Estimated by a model fitted to DFT

{"compound": "Pm-3m KMgF3(100) on R-3 La4Ti3O12(0001)", "method": "estimated r2SCAN+rVV10", "work of separation [J/m²]": 0.9}
{"compound": "Im-3m Fe(111) on Pnma IrGe(011)", "method": "estimated r2SCAN+rVV10", "work of separation [J/m²]": 3.41}
{"compound": "Pu2C3-type Y₂C₃(110) grown on monoclinic Cu₆Sn₅(100)", "method": "estimated r2SCAN+rVV10", "work of separation [J/m²]": 1.98}
{"compound": "cubic TaC(100) grown on B1 TbTe(100)", "method": "estimated r2SCAN+rVV10", "work of separation [J/m²]": 1.19}
{"compound": "Pmmn TaNi3(100) on Pm-3m Ca3SnO(110)", "method": "estimated r2SCAN+rVV10", "remark": "this method failed a lab check: work of separation", "work of separation [J/m²]": 1.69}
{"compound": "Cu(001)/WO₃(010) (monoclinic tungsten trioxide type)", "method": "estimated r2SCAN+rVV10", "remark": "this method failed a lab check: a work of adhesion's change between two substrates", "work of separation [J/m²]": 0.86}
{"compound": "tetragonal Mo₂B(211) grown on cubic CdS(100)", "method": "estimated r2SCAN+rVV10", "remark": "this method failed a lab check: work of separation", "work of separation [J/m²]": 2.46}
{"compound": "tetragonal TiAl(101) grown on NaCl-type GdSb(100)", "method": "estimated r2SCAN+rVV10", "work of separation [J/m²]": 2.06}
{"compound": "R-3m RbLuS2(0001) on I4/mmm Ca4Bi2O(001)", "method": "estimated r2SCAN+rVV10", "work of separation [J/m²]": 0.17}
{"compound": "Mo(110)/Al-terminated AlB₂(0001) (aluminium diboride type)", "method": "estimated r2SCAN+rVV10", "remark": "this method has passed no lab check, and failed one on pairs that react", "work of separation [J/m²]": 4.68}
{"compound": "hexagonal NbB₂(101̄1) grown on α-Ti₃AlC₂(0001)", "method": "estimated r2SCAN+rVV10", "work of separation [J/m²]": 4.32}
{"compound": "hexagonal Co(0001) grown on hexagonal Hf₃Al₃C₅(0001)", "method": "estimated r2SCAN+rVV10", "work of separation [J/m²]": 3.5}